ML-HSE06 predicts that Al2ReGe2RhF18 (space group No. 2) has an estimated bandgap of 2.6 eV.
ML-HSE06 gives Ba6Mg9FeH32 (barium magnesium iron hydride) (space group No. 147) an estimated bandgap of 3.6 eV.
ML-HSE06 gives Ce3ZnTe (cerium zinc telluride) (space group No. 182) an estimated bandgap of 0.0 eV.
ML-HSE06 gives BiMgF6 (bismuth magnesium fluoride) (space group No. 12) an estimated bandgap of 0.6 eV.
ML-HSE06 predicts that KRbNb3VO11 (space group No. 148) has an estimated bandgap of 3.7 eV.
ML-evGW0 predicts that NiSnF4 (nickel tin fluoride) (space group No. 5) has an estimated bandgap of 5.5 eV.
ML-HSE06 gives Cs2LaGdO4 (cesium lanthanum gadolinium oxide) (space group No. 164) an estimated bandgap of 4.2 eV.
ML-HSE06 predicts that the Ba-Ti-Nb-In compound Ba12Ti5Nb10In6 (space group No. 71) has an estimated bandgap of 0.0 eV.
ML-HSE06 gives RbAs(HSO3)2 (space group No. 4) an estimated bandgap of 5.8 eV.
ML-GW (G0W0@HSE06) predicts that NaF3 (space group R-3m) has an estimated bandgap of 7.7 eV.
ML-HSE06 predicts that Tl2Sn(H2P2O7)2·2H2O (space group No. 2) has an estimated bandgap of 5.9 eV.
ML-HSE06 predicts that NiSi3P4 (space group No. 121) has an estimated bandgap of 0.8 eV.
ML-HSE06 predicts that Rb3Ho2CeSe6 (rubidium holmium cerium selenide) (space group No. 12) (remark: 4f levels left out) has an estimated bandgap of 2.9 eV.
an ML model of an optimally tuned hybrid predicts that Tb2B2Pb2W2O13 (space group R-3m) (remark: 4f levels left out) has an estimated bandgap of 2.8 eV.
ML-HSE06 predicts that ClAu(NH3) (space group No. 15) has an estimated bandgap of 2.8 eV.
ML-HSE06 predicts that Na4Ta3UO12 (sodium tantalum uranium oxide) (space group No. 229) has an estimated bandgap of 3.2 eV.